Machine-learning estimates, not calculations

Formula	Symmetry	Case	Theory	Pairing energy ((S_O–vanadium_i)^{•••••••} from S_O^{••••} + vanadium_i^{•••}, energy released on pairing) [eV]
monoclinic hafnium dioxide	P2_1/c, No. 14	complex formed by sulfur incorporated on the oxygen sublattice and the vanadium interstitial	surrogate hybrid DFT (HSE06)	-1.95